Estimated by a model fitted to DFT

ML-r2SCAN run on Si3N4, Zn interstitial in charge state +2, β-phase finished: rate-limiting migration barrier = 0.03 eV
ML-HSE06 run on α-Al2O3 (space group R-3c), Si in place of one O atom next to a Mn interstitial finished: binding energy at E_F = mid-gap = 2.44 eV